ML-r²SCAN+rVV10 gives PrB₆(111) (Pm3̄m)/NaBr(100) (Fm3̄m) (remark: this method failed a lab check) a work of separation (WoS) of 0.35 J m-2.

ML-r²SCAN+rVV10 gives Bi₄Se₃(0001) (R3̄m)/Bi₂Te₂Se(0001) (R3̄m) (remark: this method failed a lab check) a work of separation (WoS) of 0.32 J m-2.

ML-r²SCAN+rVV10 gives Ti(0001) (P6₃/mmc)/TiO₂(101) (I4₁/amd) (remark: this method failed a lab check) a work of separation (WoS) of 3.06 J m-2.

ML-r²SCAN+rVV10 gives P-6m2 NbN(10-12) on Fd-3m Ge(100) (remark: this method failed a lab check) a work of separation (WoS) of 3.09 J m-2.

ML-r²SCAN+rVV10 gives Li₂Se(110) (Fm3̄m)/MoS₂(0001) (R3m) (remark: this method failed a lab check) a work of separation (WoS) of 0.26 J m-2.

ML-r²SCAN+rVV10 predicts that Fddd TiGe2(111) on Cmcm NiB(010) (remark: this method failed a lab check) has a work of separation (WoS) of 2.09 J m-2.

ML-r²SCAN+rVV10 predicts that Ir(110) (Fm3̄m)/LiF(100) (Fm3̄m) (remark: this method failed a lab check) has a work of separation (WoS) of 0.65 J m-2.

ML-r²SCAN+rVV10 predicts that Ag(110) (Fm3̄m)/P₂O₅(100) (Pnma) (remark: this method failed a lab check) has a work of separation (WoS) of 0.24 J m-2.

ML-r²SCAN+rVV10 gives Ni₃Sn₄(100) (C2/m)/CaF₂(111) (Fm3̄m) (remark: this method failed a lab check) a work of separation (WoS) of 0.59 J m-2.

ML-r²SCAN+rVV10 gives CdS(101̄0) (P6₃mc)/AlInP₂(100) (P4̄m2) [zincblende (110)] (remark: this method failed a lab check) a work of separation (WoS) of 0.80 J m-2.

ML-r²SCAN+rVV10 predicts that Cmcm NbB(001) on P-6m2 AlSe(0001) (remark: this method failed a lab check) has a work of separation (WoS) of 0.84 J m-2.

ML-r²SCAN+rVV10 predicts that P6/mmm NbAu2(10-10) on I4/mmm VNi3(101) (remark: this method failed a lab check) has a work of separation (WoS) of 5.27 J m-2.

ML-r²SCAN+rVV10 gives Ba₃As₂O₈(011̄2) (R3̄m)/NaI(100) (Fm3̄m) (remark: this method failed a lab check) a work of separation (WoS) of 0.45 J m-2.

ML-r²SCAN+rVV10 gives I-42d CuAlS2(110) on Fm-3m PbSe(110) (remark: this method failed a lab check) a work of separation (WoS) of 0.50 J m-2.

ML-r²SCAN+rVV10 gives As₂Se₃(010) (P2₁/c)/ZrH₂(112) (I4/mmm) (remark: this method failed a lab check) a work of separation (WoS) of 1.58 J m-2.

ML-r²SCAN+rVV10 gives ZnS(110) (F4̄3m)/CuInSe₂(101) (I4̄2d) (remark: this method failed a lab check) a work of separation (WoS) of 0.46 J m-2.